Surrogate-model predictions

NbPd3(101)/MoO3(100) junction by ML-predicted r2SCAN+rVV10 (remark: this method failed a lab check: work of separation) => interface separation energy 2.75 J/m^2
Fm-3m Rh2P(110) on F-43m InSb(100) by ML-predicted r2SCAN+rVV10 (remark: this method failed a lab check: work of separation) => interface separation energy 1.74 J/m^2